ML-r2SCAN+rVV10 predicts that glassy 58.7B₂O₃–34.7SiO₂–6.6Na₂O (mol%) (remark: a learned potential made the glass) has a density of 2.05 g/cm³.
ML-r2SCAN gives melt-quenched amorphous Fe₇₁B₁₄C₁₀Ta₅ (remark: a learned potential made the glass) a density of 8.07 g/cm³.
ML-r2SCAN+rVV10 predicts that melt-quenched amorphous Sb₁₇Ga₈₃ (remark: a learned potential made the glass) has a density of 5.81 g/cm³.
ML-r2SCAN+rVV10 predicts that amorphous Si51Ti41Ca8 oxynitride with 19% N (remark: a learned potential made the glass) has a density of 3.10 g/cm³.